Learned estimates of DFT results for possibly hypothetical materials (not simulated directly)

With ML-r2SCAN, we obtain for amorphous Si68N32 at 2.550 g/cm³ (remark: a learned potential made the glass) a static relative permittivity of 13.7.
Calculations on the (100) Ba3Ge2N2 surface (space group P21/m) with ML-r2SCAN+rVV10 yield a WF of 2.61 eV.
With ML-r2SCAN+rVV10, we obtain for YAg5Te4 (space group P2/c) (remark: without LO-TO splitting) an ω_max(Γ) of 163 1/cm.
Calculations on Mn as a dilute alloying solute in copper (space group Fm-3m) with ML-r2SCAN yield an E_sol relative to the pure solute element of 0.16 eV.
Calculations on the (112) NbZn3 surface (space group I4/mmm) with an ML model of the study of adsorption in HSE06+D4 (starting from r2SCAN's structures) yield a HSE06-D4 adsorption energy of OH of -1.38 eV.
Calculations on Ni3Pd4 (space group R-3m) with ML-r2SCAN yield an electron-phonon resistivity at 300 K of 4.38 micro-ohm cm.
With ML-HSE06, we obtain for a F monovacancy (V_F) in Li3LuF6 (space group Pna21) (remark: further charges may be stable) a (+1/0) CTL above the VBM of 7.69 eV.
Calculations on CaYAg6 (space group Pm-3) with ML-r2SCAN yield a ΔH_f of -0.20 eV per atom.
With ML-HSE06 + spin-orbit coupling, we obtain for a Si0.875Ge0.0625Sn0.0625/Al0.5625Ga0.4375As heterostructure on ZnSe(110) (remark: this method failed a lab check) a ΔE_c (Al0.5625Ga0.4375As relative to Si0.875Ge0.0625Sn0.0625) of 0.53 eV.
With ML-r2SCAN+rVV10, we obtain for the (010) GaTeBr surface (space group Pnnm) an E_vac − E_VBM of 6.68 eV.
With ML-r2SCAN+rVV10, we obtain for W (110) deposited on V-terminated SrVO3 (001) (remark: this method failed a lab check) an interface separation energy of 3.30 J m-2.
With ML-r2SCAN, we obtain for MgMnMo2N4 (space group P2/c) a hole effective mass of 1.22 m0.
With ML-HSE06 on a learned potential's paths, we obtain for Tl diffusion via vacancies in Tl2HgSiS4 (space group Pmn21) (ion charge: 1, path: the easiest) an E_mig of 0.44 eV.
Calculations on Nb3Pt on an AlN (000-1) substrate with ML-r2SCAN with HSE06 band edges (remark: this method failed a lab check) yield an electron barrier height of 2.05 eV.
With ML-r2SCAN, we obtain for RuWO6 (space group P21/c) an ω_p of 2.34 eV.
Calculations on the (0001) MgPdV surface (space group P63/mmc) with ML-r2SCAN yield a WF of 3.48 eV.
With ML-r2SCAN+rVV10, we obtain for a neutral In monovacancy (V_In) in LiAgIn2Te4 (space group R-3m) (In-rich limit) a formation enthalpy of 1.71 eV.
Calculations on amorphous Si52Al48 oxynitride with 23% N with ML-r2SCAN with HSE06's shift (remark: a learned potential made the glass; this method failed a lab check) yield a predicted Tauc optical gap of 5.58 eV.
With ML-r2SCAN+rVV10, we obtain for a single S ↔ Be site swap in BeAl2S4 (space group Fd-3m) (charge: 0) an antisite pair formation energy (nearby sites) of 5.57 eV.
With ML-r2SCAN+rVV10, we obtain for Pb4SeBr6 (space group Imm2) a conduction-band effective mass of 0.54 m0.
With ML-PBEsol, we obtain for the (310) Si3RhN surface (space group Pm-3m) a surface energy γ of 0.94 J m-2.
Calculations on Na5Sr2Li9SeSF14 (space group P-1) with ML-r2SCAN yield an ε_inf of 2.45.
Calculations on the (110) Lu3ZrN4 surface (space group Cmmm) with ML-RPBE yield an E_ad of N using RPBE of 0.51 eV.
Calculations on Li2Mo3F20 (space group P1) with ML-r2SCAN+U yield a hole effective mass of 33 m0.